Learned estimates of DFT results for possibly hypothetical materials (not simulated directly).

Calculations on Be11CN6 [#6] with ML-DFT (r2SCAN) (remark: without LO-TO splitting) yield a top zone-centre optical mode of 1025 cm-1. Calculations on Ca3NiTiO6 [#38] with ML-PBEsol+U (remark: without LO-TO splitting) yield a top zone-centre optical mode of 722 cm-1. With ML-DFT (r2SCAN), we obtain for HgBe7Te8 [#13] (remark: without LO-TO splitting) a top zone-centre optical mode of 550 cm-1. Calculations on KLu3TaS11 [#2] with ML-r2SCANh (remark: without LO-TO splitting) yield a top zone-centre optical mode of 536 cm-1. With ML-r2SCAN+U+rVV10, we obtain for RbYBr3 [#143] (remark: without LO-TO splitting) a top zone-centre optical mode of 209 cm-1. With ML-DFT (r2SCAN), we obtain for Sc6Nb2In2O17 [#62] (remark: without LO-TO splitting) a top zone-centre optical mode of 825 cm-1. With ML-DFT (r2SCAN), we obtain for CuHPd3S [#215] (remark: without LO-TO splitting) a top zone-centre optical mode of 785 cm-1. With ML-r2SCAN+rVV10, we obtain for Na4Y3US8 [R-3m] (remark: without LO-TO splitting) a top zone-centre optical mode of 294 cm-1. With ML-DFT (r2SCAN), we obtain for Li3MoN3 [Cc] (remark: without LO-TO splitting) a top zone-centre optical mode of 945 cm-1. With ML-PBE0, we obtain for BaCu2O3 [#164] (remark: without LO-TO splitting) a top zone-centre optical mode of 618 cm-1. Calculations on RbAlSiTe4 [#23] with ML-DFT (r2SCAN) (remark: without LO-TO splitting) yield a top zone-centre optical mode of 396 cm-1. With ML-DFT (r2SCAN), we obtain for Ba2Mn3As2O2 [I4/mmm] (remark: without LO-TO splitting) a top zone-centre optical mode of 391 cm-1. With ML-DFT (r2SCAN), we obtain for AgPt2S3 [#164] (remark: without LO-TO splitting) a top zone-centre optical mode of 363 cm-1. With ML-DFT (r2SCAN), we obtain for Ag2HfO3 [C2/m] (remark: without LO-TO splitting) a top zone-centre optical mode of 670 cm-1. Calculations on Cs2Ba2GaSn2BTe8 [#14] with ML-r2SCAN+rVV10 (remark: without LO-TO splitting) yield a top zone-centre optical mode of 567 cm-1. With ML-r2SCAN+rVV10, we obtain for ScInS2 [#166] (remark: without LO-TO splitting) a top zone-centre optical mode of 330 cm-1.